Machine-learning estimates for possibly hypothetical materials (not first-principles results):

| formula | theory | areal energy density of the interface [J/m^2] |
|---|---|---|
| zinc sulfide (001) covered by HfGa3 | ML-r2SCAN | 0.54 |
| silicon(001) covered by NiAl2, with segregated Ge | ML-r2SCAN | 1.18 |
| Ni2In3 on ZnO(10-10) | ML-r2SCAN | 1.12 |
| cadmium sulfide (10-10) covered by RhSn | ML-r2SCAN | 0.95 |
| gallium nitride (000-1) covered by nickel diarsenide | ML-r2SCAN | 1.78 |
| ReSi on ZnO(0001) | ML-r2SCAN | -0.59 |
| AlGaN2(000-1) covered by Y2In | ML-r2SCAN | -0.13 |
| aluminum antimonide (110) covered by palladium monosilicide | ML-r2SCAN | 0.44 |
| zinc sulfide (001) covered by iron platinum | ML-r2SCAN | 1.79 |
| Ga2AsP(110) covered by Sc3Si5 | ML-r2SCAN | 0.17 |
| TiS on β-Ga2O3(100) | ML-r2SCAN | -2.01 |
| α-Ga2O3(0001) covered by TaIr3 | ML-r2SCAN | 2.02 |
| YCu2 on GaSb(001) | ML-r2SCAN | -0.59 |
| aluminum phosphide (110) covered by Ta3Au | ML-r2SCAN | 0.99 |
| 4H-SiC(0001) covered by ScCu | ML-r2SCAN | 1.00 |
| α-Ga2O3(0001) covered by Sc3RuC4 | ML-r2SCAN | -4.02 |
| In2AsP(110) covered by trichromium silicide | ML-r2SCAN | 1.93 |
| AlGaN2(000-1) covered by tantalum ditelluride | ML-r2SCAN | 1.64 |
| AlGaSb2(001) covered by NbAu2 | ML-r2SCAN | 0.83 |
| Co2Si on Si(001), with segregated H | ML-r2SCAN | 0.81 |
| c-BN(110) covered by ZrCu5 | ML-r2SCAN | 3.15 |
| boron phosphide (110) covered by Rh3Se8 | ML-r2SCAN | 1.53 |
| ScPt on 4H-SiC(000-1) | ML-r2SCAN | 1.55 |
| zinc sulfide (001) covered by RhSn2 | ML-r2SCAN | 1.01 |
| Ti3Ga on GaN(10-10) | ML-r2SCAN | -0.88 |
| O-terminated diamond(110) covered by VNi3 | ML-r2SCAN | -1.35 |
| 4H-SiC(000-1) covered by MgY | ML-r2SCAN | 0.94 |
| AlGaAs2(110) covered by gadolinium monosilicide | ML-r2SCAN | -0.36 |
| YPd3 on Ga2AsP(001) | ML-r2SCAN | 0.26 |
| VRh on diamond(110) | ML-r2SCAN | 3.44 |
| 6H-SiC(000-1) covered by Y2Au | ML-r2SCAN | 1.29 |
| silicon(111) covered by lanthanum monotelluride, with segregated Al | ML-r2SCAN | 0.52 |